Calculated results with some random noise added

approximate HSE gives C on O's site in HfO2 in Pca21 a transition level above valence band (+3/+2) of 3.4 eV.